Within ML-r²SCAN, the (101) surface of Hf4ZrC4 (space group I4/m) is found to have a vacuum work function of 2.99 eV.
Gd₄Mn₃O₁₂ (space group P1̄, #2) was studied in ML-r²SCAN, where its incompressibility equals 173 GPa.